Ba4Ga6O12S (space group I-43m) / ML-r2SCAN / Young's modulus E: 72 GPa
Cs₂AsTe₂ (space group Pnma) / ML-r2SCAN+rVV10 shifted to the HSE06 gap / photon energy hν at the 10 per micron onset of direct absorption: 2.18 eV